Estimates for ideal, clean interfaces

R-3m Ti8C5(01-12) on Fm-3m Na2Te(111) by ML-predicted r²SCAN+rVV10 (remark: this method failed a lab check: work of separation) -> work of separation 0.6 J/m²
Im-3m Ta(100) on P63/mmc Tm(10-10) by ML-predicted r²SCAN+rVV10 -> work of separation 3.1 J/m²
TiW(111) [Fd-3m] [bcc (111)] on top of ZrSe3(001) [P2_1/m] by ML-predicted r²SCAN+rVV10 (remark: this method failed a lab check: work of separation) -> work of separation 3.3 J/m²
Mo3B2(100) [P4/mbm] on top of RbN3(101) [I4/mcm] by ML-predicted r²SCAN+rVV10 (remark: this method failed a lab check: work of separation) -> work of separation 1 J/m²
NiSi(111) [Pnma] on top of CoGa3(001) [P4_2/mnm] by ML-predicted r²SCAN+rVV10 -> work of separation 2.9 J/m²
In(001) [I4/mmm] on top of LaTe(100) [Fm-3m] by ML-predicted r²SCAN+rVV10 -> work of separation 1.2 J/m²
ZrH2(112) [I4/mmm] on top of NbSi2(0001) [P6_222] by ML-predicted r²SCAN+rVV10 -> work of separation 2.9 J/m²
Mo3Si(110) [Pm-3n] on top of KMgH3(110) [Pm-3m] by ML-predicted r²SCAN+rVV10 (remark: this method failed a lab check: work of separation) -> work of separation 1.8 J/m²
KYS2(10-14) [R-3m] on top of CuAlTe2(110) [I-42d] by ML-predicted r²SCAN+rVV10 -> work of separation 0.5 J/m²
P63/mmc AlTi4N3(0001) on Pm-3m Sr3SnO(100) by ML-predicted r²SCAN+rVV10 -> work of separation 2.1 J/m²
CsAu(110) [Pm-3m] on top of Cu2HgSiTe4(110) [I-42m] by ML-predicted r²SCAN+rVV10 -> work of separation 0.7 J/m²
I-4 Ni3P(100) on Fm-3m KBr(110) by ML-predicted r²SCAN+rVV10 (remark: this method failed a lab check: work of separation) -> work of separation 0.6 J/m²
Ni(111) on Ta2Si(112) (CuAl2 structure) by ML-predicted r²SCAN+rVV10 (remark: this method has passed no lab check, and failed one on pairs that react) -> work of separation 4.7 J/m²
HfB12(111) [Fm-3m] on top of FeSn(0001) [P6/mmm] by ML-predicted r²SCAN+rVV10 -> work of separation 5.2 J/m²
Au(111) [Fm-3m] on top of Ti5Se4(110) [I4/m] by ML-predicted r²SCAN+rVV10 -> work of separation 1.3 J/m²
Fm-3m Co2MnGe(100) on R-3c Zr3O(10-11) by ML-predicted r²SCAN+rVV10 -> work of separation 4.4 J/m²
RbIO3(11-20) [R3m] on top of SrS(100) [Fm-3m] by ML-predicted r²SCAN+rVV10 -> work of separation 0.5 J/m²
Cmcm Fe3Al2Si4(001) on R-3m KHoS2(0001) by ML-predicted r²SCAN+rVV10 (remark: this method failed a lab check: work of separation) -> work of separation 0.4 J/m²
P63/mmc NiSb(10-10) on P63/mmc Hf2S(10-10) by ML-predicted r²SCAN+rVV10 -> work of separation 1.3 J/m²
Nb3S4(11-20) [P6_3/m] on top of Nb(100) [Im-3m] by ML-predicted r²SCAN+rVV10 -> work of separation 2.5 J/m²
YB6(110) [Pm-3m] on top of PbTiO3(210) [P4mm] by ML-predicted r²SCAN+rVV10 (remark: this method failed a lab check: work of separation) -> work of separation 2.1 J/m²
AuSn(10-11) [P6_3/mmc] on top of BiPO4(10-10) [P3_121] by ML-predicted r²SCAN+rVV10 (remark: this method failed a lab check: work of separation) -> work of separation 0.6 J/m²
ZrRh3(111) [Pm-3m] on top of Mo5Si3(101) [I4/mcm] by ML-predicted r²SCAN+rVV10 -> work of separation 4.7 J/m²
SrWO4(001) [I4_1/a] on top of LaTaO4(100) [P2_1/c] by ML-predicted r²SCAN+rVV10 -> work of separation 0.8 J/m²
Pm-3n Mo3Ge(100) on P42/nmc ZrO2(001) by ML-predicted r²SCAN+rVV10 (remark: this method failed a lab check: work of separation) -> work of separation 1.9 J/m²
ScSi(111) [Cmcm] on top of C(100) [Fd-3m] by ML-predicted r²SCAN+rVV10 (remark: this method failed a lab check: work of separation) -> work of separation 3.5 J/m²
ThP(100) [Fm-3m] on top of ZnSb(010) [Pbca] by ML-predicted r²SCAN+rVV10 (remark: this method failed a lab check: work of separation) -> work of separation 1 J/m²
P6/mmm AlB2(0001) on P-3m1 Ni2In3(0001) by ML-predicted r²SCAN+rVV10 -> work of separation 1.6 J/m²
Mo3B2(100) [P4/mbm] on top of NiSb(10-11) [P6_3/mmc] by ML-predicted r²SCAN+rVV10 -> work of separation 3.7 J/m²
Ba3SnO(100) [Pm-3m] on top of Ti(0001) [P6_3/mmc] by ML-predicted r²SCAN+rVV10 -> work of separation 2 J/m²
Sr2B2O5(101) [P2_1/c] on top of TaON(100) [P2_1/c] by ML-predicted r²SCAN+rVV10 -> work of separation 0.7 J/m²
LiZnN(100) [F-43m] on top of ZrGeO4(001) [I4_1/a] by ML-predicted r²SCAN+rVV10 -> work of separation 1.1 J/m²